# Values estimated by a neural network for real and hypothetical materials (not first-principles results)

When a (010)-oriented H2PbO2 surface in P-1, #2 is calculated with ML-r²SCAN, the VBM depth below vacuum is 5.31 eV.
When MgTcO4Br in C2/m, #12 is calculated with ML-HSE, the estimated Eg is 2.56 eV.